A fitted model's guesses for real and hypothetical materials (not calculations)

formula & symmetry & system & theory & remark & transition level above valence band (+1/0) [eV] \\
\hline
PtF4 & Fdd2 & interstitial H & ML-hybrid DFT (HSE06) & further charges may be stable & 1.48 \\
AlMg$_2$CuS$_4$ & Pmn2$_1$, No. 31 & missing Cu atom & ML-r2SCAN+rVV10 with HSE06 band edges & further charges may be stable & 0.16 \\
Ca3Nb2Zn3O10 & P-1 & Fe on Ca's site & ML-r2SCAN with HSE06 band edges & further charges may be stable & 0.47 \\
CdSbAs & C2 & V on As's site & ML-hybrid DFT (HSE06) & further charges may be stable & 0.11 \\
C$_{10}$H$_9$N & P2$_1$/c, No. 14 & N interstitial & ML-hybrid DFT (HSE06) & further charges may be stable & 0.71 \\
RhBiSe & P2$_1$3, No. 198 & F substituting for Se & ML-r2SCAN with HSE06 band edges & further charges may be stable & 0.69 \\
InGa$_3$Sb$_4$ & P$\bar{4}$3m, No. 215 & antisite Sb on the In sublattice & ML-hybrid DFT (HSE06) & further charges may be stable & 0.61 \\
AlMgF$_5$ & C222$_1$, No. 20 & missing F atom & ML-DD-RSH-CAM & further charges may be stable & 8.97 \\
Bi$_2$CaO$_4$ & C2/m, No. 12 & Cl substituting for O & ML-r2SCAN with HSE06 band edges & further charges may be stable & 2.93 \\
ZrSe$_2$ & P$\bar{3}$m1, No. 164 & F substituting for Se & ML-hybrid DFT (HSE06) & further charges may be stable & 0.94 \\
HfGeO$_4$ & Cmmm, No. 65 & antisite Ge on the Hf sublattice & ML-r2SCAN with HSE06 band edges & further charges may be stable & 0.48 \\
In$_2$BaO$_4$ & P2$_1$/m, No. 11 & Mg substituting for In & ML-hybrid DFT (HSE06) & further charges may be stable & 0.43 \\
NaRbSe & P4/nmm, No. 129 & antisite Na on the Rb sublattice & ML-r2SCAN+rVV10 with HSE06 band edges & further charges may be stable & 0.22 \\
GePO3F & P21/c, No. 14 & native F interstitial & ML-hybrid DFT (HSE06) & further charges may be stable & 1.34 \\
NASICON-type RbSn$_2$P$_3$O$_{12}$ & - & F substituting for O & ML-r2SCAN with HSE06 band edges & further charges may be stable & 4.54 \\
MgCrO4 & Cmcm & Sc on Mg's site & ML-r2SCAN with HSE06 band edges & further charges may be stable & 2.70 \\